Rough figures, taken from calculations and perturbed at random

Q: What does approximate r2SCAN give for Zrᵢ diffusion in zinc-blende ZnTe (q = +1, unpaired electrons: 3) (remark: The search reached its limit of time before it had tried every likely hop, so a lower path is likelier than usual; If the spin changes on the way, to 1 unpaired electrons, the barrier in r2SCAN could be as low as 1.38 eV)?
A: The migration barrier in all three dimensions is 1.89 eV.

Task: estimate the approximate r2SCAN result for diffusion of the Se(S)-V(S) complex in zinc-blende ZnS (q = 0) (remark: The r2SCAN search in 64 sites also met a path whose top is at only about 2.9 eV; The lowest form's or the saddle's largest moves, in the smaller cell and then in HSE06, add up to over 0.8 Å, so HSE06's value is less sure).
Answer: migration barrier in all three dimensions 3.3 eV